Surrogate-model predictions for possibly hypothetical materials (not simulated directly).

Within ML-r²SCAN, the Pt impurity in W at T = 450 K is found to have a grain boundary segregation free energy of -1.76 eV. the In impurity in Ag at T = 900 K was studied in ML-r²SCAN, where its grain boundary segregation free energy equals -0.11 eV. Within ML-r²SCAN, the K impurity in Ru at T = 450 K is found to have a grain boundary segregation free energy of -1.76 eV. the Sc impurity in Al at T = 850 K was studied in ML-r²SCAN, where its grain boundary segregation free energy equals -0.36 eV.